Machine-learning estimates, not calculations

silicon, interstitial Mn and the Si_i defect on neighbouring sites by ML-estimated HSE06 -> binding energy (positive if they attract) (between neutral defects) 2.36 eV
monoclinic ZrO2 (P21/c), single C atom replacing Zr as a nearest neighbour of F substituting for O by ML-estimated HSE06 (remark: shallow levels aren't counted) -> transition level above valence band (-3/-4) 5.17 eV
orthorhombic Si2N2O, complex of carbon replacing an oxygen atom and sulfur replacing a nitrogen atom by ML-HSE06 -> energy gain upon C_O(+1) + S_N(+1) → C_O–S_N(+2) -0.28 eV
diamond, B_C substitutional defect immediately neighbouring the O interstitial by surrogate HSE06 -> binding energy (attraction positive) for B_C(-1) + O_i(0) + h⁺ → B_C–O_i(0) 1.43 eV
Al2O3 (R-3c), Mo_i in the 0 charge state, corundum by ML-r2SCAN -> activation energy for migration 2.82 eV
wurtzite AlN (P63mc), boron substituting for aluminum paired with chlorine in place of one nitrogen atom by estimated HSE06 (remark: shallow levels aren't counted) -> ε(+1/0) above the valence band maximum 4.64 eV
HfZrO4 (Pc), N_O substitution next to a missing Zr atom, an ordered alloy by estimated HSE06 -> binding energy with the Fermi level at the conduction band's bottom -0.67 eV
ZnO, interstitial Lu, q = +1, wurtzite by surrogate r2SCAN -> diffusion barrier 1.1 eV
4H-SiC, Ga at a site normally held by Si adjacent to the Zn_C substitutional defect by estimated HSE06 (remark: shallow levels aren't counted) -> thermodynamic charge transition level (0/-1) from the valence band 1.37 eV
polar orthorhombic HfO2, N_O-Hf_i pair by estimated HSE06 -> energy lowering upon pairing, N_O(-1) + Hf_i(0) → N_O–Hf_i(-1) 0.51 eV
bixbyite In2O3, Ge atom at an interstitial site in charge state +2 by ML-r2SCAN -> diffusion barrier 1.39 eV
ceria (CeO2) (Fm-3m), Sc on Ce's site next to interstitial Fe by ML-HSE06 -> energy released by the reaction Sc_Ce(-1) + Fe_i(+2) → Sc_Ce–Fe_i(+1) 1.09 eV
Cu2O (Pn-3m), Mo in interstitial configuration with charge +4, cuprite by ML-estimated r2SCAN -> diffusion barrier 1.11 eV
β-Ga2O3 (C2/m), nearest-neighbor pair of a Cl_i interstitial and Mg on the Ga site by ML-estimated HSE06 -> charge-conserving binding energy for Mg_Ga(-1) + Cl_i(+1) → Mg_Ga–Cl_i(0) 0.93 eV
β-Si3N4 (P63/m), nearest-neighbour pair of the Zr-on-Si substitution and Na on the Si sublattice by ML-predicted HSE06 -> energy released by the reaction Na_Si(0) + Zr_Si(0) → Na_Si–Zr_Si(0) 0.53 eV
hexagonal La2O3, Cu on La's site next to interstitial N by estimated HSE06 -> charge-conserving binding energy for Cu_La(-2) + N_i(0) → Cu_La–N_i(-2) 0.77 eV
LiTaO3, interstitial S atoms with charge +2, rhombohedral by ML-estimated r2SCAN -> migration barrier 1.17 eV
molybdenite (MoS2) (P63/mmc), complex of the Ta-on-Mo substitution and the Nb-on-Mo substitution at nearest-neighbour separation by estimated HSE06 -> binding energy for Nb_Mo(-1) + Ta_Mo(-1) + h⁺ → Nb_Mo–Ta_Mo(-1) -0.22 eV
wurtzite BeO, mobile interstitial Zr carrying total charge +4 by ML-r2SCAN -> migration barrier 2.79 eV
wurtzite GaN, nearest-neighbor pair of a hydrogen atom at an interstitial site and titanium on the gallium site by ML-estimated HSE06 -> binding energy of the complex formed via Ti_Ga(+1) + H_i(+1) → Ti_Ga–H_i(+2) -0.26 eV
litharge-type SnO, Mn at an interstitial site directly beside the In_Sn substitutional defect by ML-HSE06 -> neutral binding energy 1.18 eV
cubic Y2O3, nearest-neighbor pair of titanium replacing an yttrium atom and a cadmium atom occupying an yttrium site by ML-HSE06 -> pair binding energy at total charge -3 0.1 eV
alpha-quartz SiO2, extra Cr atom between lattice sites directly beside one N atom in place of a host O atom by ML-predicted HSE06 -> binding energy (positive if they attract) (between neutral defects) 3.18 eV
hafnon (HfSiO4), In occupying one Hf site next to a single Hf atom replacing Si by ML-estimated HSE06 (remark: shallow levels aren't counted) -> +1/0 level relative to the VBM 0.53 eV
crystalline InGaZnO4, with Ga and Zn ordered in rows, P_i^+1 by ML-predicted r2SCAN -> hopping barrier for long-range diffusion 1.15 eV
CaF2 (Fm-3m), S-on-F substitution immediately neighbouring P occupying one F site by ML-predicted HSE06 -> binding energy (positive if they attract) (between neutral defects) 2.77 eV
rutile SnO2, first-neighbour pair formed by the Y_Sn substitutional defect and one As atom in place of a host Sn atom by ML-estimated HSE06 -> charge-neutral pair binding energy 2.95 eV
B3 AlAs, nearest-neighbour configuration of Lu occupying one Al site and the Mg-on-Al substitution by ML-estimated HSE06 -> binding energy (Fermi level at the conduction band's bottom) 0 eV
GaSb, vacancy-mediated La_Ga (V_Ga partner) carrying total charge -1, zinc-blende by estimated r2SCAN -> migration barrier 2.06 eV
WS2 (P63/mmc), interstitial Cr diffusion, bulk 2H, charge +3 by ML-predicted r2SCAN -> migration barrier 1.24 eV